Output of a DFT surrogate for known or invented materials:

ML-DFT (r2SCAN) run on LiGaN4H8 in P21/m finished: r2SCAN E_g w/o SOC = 3.73 eV
ML-DFT (r2SCAN) run on sillenite ZrBi12O20 finished: r2SCAN E_g w/o SOC = 2.85 eV
ML-DFT (r2SCAN) run on copper gallium telluride (CuGa5Te8) in P-42m finished: r2SCAN E_g w/o SOC = 0.54 eV
ML-DFT (r2SCAN) run on RbKZnSn intermetallic in P21/m finished: r2SCAN E_g w/o SOC = 0.60 eV
ML-DFT (r2SCAN) run on LaSiO2N in Cmcm finished: r2SCAN E_g w/o SOC = 3.94 eV
ML-DFT (r2SCAN) run on Cs4Li2H12C12S3O12 in P21/c finished: r2SCAN E_g w/o SOC = 3.75 eV
ML-DFT (r2SCAN) run on AgRbSO4 in P31c finished: r2SCAN E_g w/o SOC = 3.33 eV
ML-DFT (r2SCAN) run on Na6SbAsS6 in R3 finished: r2SCAN E_g w/o SOC = 2.47 eV
ML-DFT (r2SCAN) run on N10H11ClO2 in P21 finished: r2SCAN E_g w/o SOC = 4.67 eV
ML-DFT (r2SCAN) run on LiNa4Cs10Sb3As2 in P-1 finished: r2SCAN E_g w/o SOC = 0.96 eV
ML-DFT (r2SCAN) run on Zn2CsGeP3 in Ama2 finished: r2SCAN E_g w/o SOC = 0.37 eV
ML-DFT (r2SCAN) run on strontium mercury hydride (Sr2HgH6) in Immm finished: r2SCAN E_g w/o SOC = 1.67 eV
ML-DFT (r2SCAN) run on K2Mg3S4 in C2/m finished: r2SCAN E_g w/o SOC = 3.62 eV
ML-DFT (r2SCAN) run on C6H13MgNO9 in P21 finished: r2SCAN E_g w/o SOC = 5.31 eV
ML-DFT (r2SCAN) run on Li5NbSe4F2 in Amm2 finished: r2SCAN E_g w/o SOC = 1.46 eV
ML-DFT (r2SCAN) run on Al2ZnSe2S2 in Pm finished: r2SCAN E_g w/o SOC = 2.47 eV
ML-DFT (r2SCAN) run on Ga2SiSe5 in C2221 finished: r2SCAN E_g w/o SOC = 1.87 eV
ML-DFT (r2SCAN) run on C11H13OI4Br in P1 finished: r2SCAN E_g w/o SOC = 1.78 eV
ML-DFT (r2SCAN) run on CaFr2Br2Cl2 in Cm finished: r2SCAN E_g w/o SOC = 5.03 eV
ML-DFT (r2SCAN) run on YKSeS in R3m finished: r2SCAN E_g w/o SOC = 2.45 eV
ML-DFT (r2SCAN) run on cadmium tin lead chloride (Cd5Sn4Pb6Cl30) in P-3 finished: r2SCAN E_g w/o SOC = 3.01 eV
ML-DFT (r2SCAN) run on Bi6Te2O15 in Ccc2 finished: r2SCAN E_g w/o SOC = 2.53 eV
ML-DFT (r2SCAN) run on BaSnPdS3 in C2/m finished: r2SCAN E_g w/o SOC = 0.55 eV
ML-DFT (r2SCAN) run on Mg4Li6KFrO12 in C2/m finished: r2SCAN E_g w/o SOC = 3.13 eV
ML-DFT (r2SCAN) run on BeCa2H2F4 in P-1 finished: r2SCAN E_g w/o SOC = 5.71 eV
ML-DFT (r2SCAN) run on LuPI6 in C2 finished: r2SCAN E_g w/o SOC = 2.27 eV
ML-DFT (r2SCAN) run on CuSbAsO6 in P312 finished: r2SCAN E_g w/o SOC = 1.02 eV
ML-DFT (r2SCAN) run on strontium calcium fluoride (Sr2Ca3F10) in R-3m finished: r2SCAN E_g w/o SOC = 7.66 eV
ML-DFT (r2SCAN) run on GaPO3S in P1 finished: r2SCAN E_g w/o SOC = 4.37 eV
ML-DFT (r2SCAN) run on Ca2NBr in R-3m finished: r2SCAN E_g w/o SOC = 2.75 eV
ML-DFT (r2SCAN) run on Be5Sb2OS in P4/mmm finished: r2SCAN E_g w/o SOC = 0.27 eV
ML-DFT (r2SCAN) run on Cu2TiBa2S3O12 in P-1 finished: r2SCAN E_g w/o SOC = 1.27 eV